Machine-learning estimates for known or invented materials (not calculations):

ML-DFT (r2SCAN) gives BaIrRh2 (space group Cmcm) (remark: without LO-TO splitting) a top zone-centre optical mode of 236 cm-1.

ML-r2SCAN+rVV10 predicts that C3H8NO5P (space group P2_1/c) has a mh of 14.3 m₀.

ML-hybrid DFT (HSE06) gives Br on O's site in Sr4RhTaO8 (space group Cmmm) (remark: further charges may be stable) a (+1/0) defect level above the top of the valence band of 2.35 eV.

ML-r2SCAN+rVV10 predicts that a-(SiO2)0.56(ZrO2)0.26(TiO2)0.18 (remark: a learned potential made the glass) has an E of 77 GPa.

ML-DFT (r2SCAN) gives HfO2 with a crystalline Ta3Ca metal gate, interfacial oxygen 7 nm⁻² (remark: a learned potential made the glass; this method failed a lab check) an EWF of 3.42 eV.

ML-r2SCAN+rVV10 gives C12H6N2O2S2 (space group P2_1/c) a bulk modulus of 13.9 GPa.

ML-hybrid DFT (HSE06) predicts that AgS2O7 (space group P-1) has an ε∞ of 3.35.

ML-hybrid DFT (HSE06) predicts that Nb3TiO8 (space group Cm) has an estimated bandgap of 0.48 eV.

ML-r2SCAN with HSE06 band edges gives a V_{Se} center in SeO2 (space group P4_12_12) (in the growth that favours it most) (remark: further charges may be stable) a formation energy with the Fermi level at midgap of 2.78 eV.

ML-r2SCAN+rVV10 gives BL HfNI (remark: this method failed a lab check) a separation work of 0.277 J/m².

ML-DFT (r2SCAN) gives crystalline V3HfC4 on amorphous ZrO2 (remark: a learned potential made the glass; this method failed a lab check) an EWF of 4.25 eV.

ML-r2SCAN+rVV10 gives cubic ZnS(110) on top of cubic ZnTe(110) (remark: this method failed a lab check) an interface separation energy of 0.26 J/m².

ML-r2SCAN with hybrid band edges gives the Zr0.8Hf0.2O1.45N0.36/InGaAs2 interface (remark: a learned potential made the glass; this method failed a lab check) a conduction band offset (CBO, the insulator relative to the semiconductor) of 1.94 eV.

ML-r2SCAN+rVV10 predicts that the W(110)/KCl(110) (rock salt type) interface (remark: this method failed a lab check) has a work of interfacial separation per unit area of 0.54 J/m².

ML-DFT (r2SCAN) predicts that a neutral Sr vacancy in Sr4GaMoO8 (space group Cmmm) (Sr-rich) has an energy of formation of 4.31 eV.

ML-DFT (r2SCAN) gives YbLuSi2O7 (space group P4/ncc) a bulk modulus of 158 GPa.